Estimated by a model fitted to DFT

With ML-predicted r2SCAN+rVV10, we obtain for a film of Ti2N(110) on AgBr(111) (remark: this method failed a lab check: work of separation) a work of separation per unit area of 2.8 J/m².
With ML-predicted r2SCAN+rVV10, we obtain for I4/mcm W2B(101) on Cmcm Y3Ge4(001) a work of separation per unit area of 3.6 J/m².
Calculations on a film of Ti5Si3(0001) on Ni2In3(01-11) with ML-predicted r2SCAN+rVV10 yield a work of separation per unit area of 2.9 J/m².
Calculations on a film of SrMoO4(112) on BaTiF6(10-10) with ML-predicted r2SCAN+rVV10 yield a work of separation per unit area of 0.6 J/m².
Calculations on Pm-3m ScPd3(110) on I4/mmm Gd2BiO2(001) with ML-predicted r2SCAN+rVV10 yield a work of separation per unit area of 3.2 J/m².
With ML-predicted r2SCAN+rVV10, we obtain for a film of TmIn3(100) on ZrSiSe(001) a work of separation per unit area of 0.9 J/m².
With ML-predicted r2SCAN+rVV10, we obtain for a film of Sn(100) on CuInO2(01-12) (remark: this method failed a lab check: work of separation) a work of separation per unit area of 1 J/m².
With ML-predicted r2SCAN+rVV10, we obtain for Bi(0001) on TiO2(110) (rutile structure) (remark: this method failed a lab check: a work of adhesion's change between two substrates) an interface separation energy of 0.5 J/m².
With ML-predicted r2SCAN+rVV10, we obtain for the Si2N2O(010)–Sn(100) interface (remark: this method failed its lab check) an interface separation energy of 1.1 J/m².
With ML-predicted r2SCAN+rVV10, we obtain for a film of Ti2O3(11-20) on PtSn(10-11) a work of separation per unit area of 1.6 J/m².
Calculations on a film of PtSi(101) on Co2MnAl(111) with ML-predicted r2SCAN+rVV10 yield a work of separation per unit area of 3.9 J/m².
With ML-predicted r2SCAN+rVV10, we obtain for a film of Cu(111) on LaTaO4(001) (remark: this method failed a lab check: work of separation) a work of separation per unit area of 0.8 J/m².